Estimated by a model fitted to DFT

formula, space group, system, theory, remark, result
3C-SiC, F-43m, nearest-neighbour pair of the Bi_Si substitutional defect and Se at a site normally held by C, ML-predicted HSE06, -, binding energy of the +2 complex -0.93 eV
sapphire (Al2O3), -, Fe at an Al site next to Hf on the Al site, ML-HSE06, shallow levels aren't counted, ε(-1/-2) above the valence band maximum 7.43 eV
silicon, -, substitutional Ag complexed with vanadium at an interstitial site, ML-predicted HSE06, shallow levels aren't counted, (+1/0) donor level above the valence band 0.3 eV
HfO2, P21/c, "N migration by the vacancy mechanism, monoclinic, on O's site, paired with a vacancy of O, charge -1", estimated r2SCAN, -, activation energy for migration 3.04 eV